Estimates, from a fitted model

# ML-estimated index of refraction
Cs3Li3Al2F12 = 1.41
HgH4C4I2N2O = 1.94
Ca4Si6GeO18 = 1.65
Ba1.6378Ca0.0862H2.447Cl = 1.92
Rb2Mn2Se3O12 = 1.69
LiH3TeO5 (Cc, monoclinic) = 1.68
H22C19 = 1.69
SrMg(SiO3)2 = 1.67